Provenance: each value below was estimated by a machine-learned model emulating the named method, and none was calculated or measured. Some random noise has been added.

The interface segregation energy (referenced to the dopant inside the semiconductor, negative if the best interface site attracts it) obtained with ML-r2SCAN for substitutional Te at the Si(001) face beneath a layer of LaGa2 (remark: an idealized interface) is -1.74 eV.
For a layer of Ni(111) on a substrate of tetragonal zirconia-type ZrO2(001) with H at 0.40 monolayer coverage sandwiched between them (remark: not checked against measurements), ML-r2SCAN gives the work of separation after relaxation as about 0.5 J/m2.
According to ML-HSE06, the binding energy (separated minus paired, all defects neutral) for a complex of interstitial Ta and Bi on the O sublattice at nearest-neighbour separation in wurtzite ZnO equals 1.95 eV.
For reference, the ML-r2SCAN relaxed interfacial work of separation for a layer of Ag(111) on a substrate of Ti-ended Ti5Si3(0001) (Mn5Si3 structure) with 6.3 F atoms per square nanometre sandwiched between them (remark: not checked against measurements) is 0.8 J/m2.
The ML-HSE06 number for the interstitial-to-cluster binding energy of Hf at an interstitial site bound to a vacant site bordered by two N in substitutional positions in Ge (remark: all defects neutral) is 5.5 eV.
Property: pair dissociation energy (energy needed to split the neutral pair into isolated neutral defects); system: Sb on the Se sublattice and Br substituting for Se in adjacent positions in the monolayer WSe2 lattice; ML-HSE06 value: 1.8 eV.
Here the best-site segregation energy (interface minus semiconductor interior) for a single Pd interstitial sitting between the Pt film and the Ge(110) surface (remark: an idealized interface) is given by ML-r2SCAN as about -2.2 eV.
Property: relaxed separation work (lower of the values for leaving the impurity on the film or on the substrate); system: the Nb(110)-on-TiO2-ended BaTiO3(001) (cubic perovskite structure) interface carrying 4.2e14 atoms/cm² of H (remark: this method failed a lab check: a work of adhesion's change between two substrates); ML-r2SCAN+rVV10 value: 2.7 J/m².
For a system consisting of the Tl(0001)/MoB2(01-12) (rhombohedral MoB2 structure) junction incorporating 13.1 S atoms per square nanometre (remark: not checked against measurements), the ML-r2SCAN interfacial work of separation (both surfaces relaxed, impurity retained by the one that binds it more strongly) is about 0.6 J/m².
If you need the binding energy for the nearest-neighbour configuration of a single Ge atom replacing Cd and a single Cd vacancy in zinc-blende CdTe (remark: all defects neutral), ML-HSE06 gives 1.4 eV.
Turning to a single Sr atom replacing Ge as a nearest neighbour of F on the Ge sublattice in germanium (remark: all defects neutral), the ML-HSE06 pairwise binding energy amounts to 3.6 eV.
Turning to a complex of interstitial Ru and Ti at an interstitial site at nearest-neighbour separation in ZrSiO4, the ML-HSE06 pair binding energy (energy of the isolated neutral defects minus that of the neutral pair) amounts to 0.3 eV.
If ML-r2SCAN is used for the As-on-Si substitution at the plane of contact between GdSi2 (ThSi2 type) and Si(110) (remark: an idealized interface), the resulting segregation energy is -1.4 eV.
We report the ML-HSE06 pair binding energy for the first-neighbour pair formed by the Pt interstitial and one Bi atom in place of a host Zr atom in zircon, ZrSiO4 (remark: all defects neutral) as 2.0 eV.
Applied to the P2V complex in Ge (remark: all defects neutral), ML-HSE06 gives the total binding energy as 2.9 eV.
The ML-HSE06 value of the pair binding energy for Ni at an interstitial site and substitutional Zr on the Ge site side by side in Ge (remark: all defects neutral) is about 2.02 eV.
